Values estimated by a neural network for materials that may not exist

crystal & space group & system & method & remark & result \\
\hline
NaAgGeO3(120) slab & #19 & - & ML-r2SCAN meta-GGA & - & ionisation energy 5.21 eV \\
Nb & - & dilute solid solution of indium & ML-r2SCAN meta-GGA & - & solution energy relative to the elemental solute -0.33 eV \\
amorphous Zr52Ta27La21 oxide & - & - & ML-r2SCAN with HSE06's shift & a learned potential made the glass; this method failed a lab check & estimated Eg (Tauc) 5.00 eV \\
NbSi2/AlGaN2(000-1) interface & - & - & ML-r2SCAN with HSE06 band edges & this method failed a lab check & electron barrier height 0.92 eV \\
Cs2GeS3 & #14 & temperature: 300 & ML-r2SCAN+rVV10 & - & average LTC at 300 K excluding isotope scattering, from r2SCAN Boltzmann transport calculations 0.38 W m⁻¹ K⁻¹ \\
Ca16HfNi7Ag7N16 & #1 & - & ML-r2SCAN meta-GGA & - & estimated band-gap energy 0.00 eV \\
HgGe3Te6 & #11 & - & ML-r2SCAN+rVV10 & - & estimated band-gap energy 0.00 eV \\
Ba2Mg6Au3 & #189 & - & ML-r2SCAN meta-GGA & - & bulk elastic modulus 39.3 GPa \\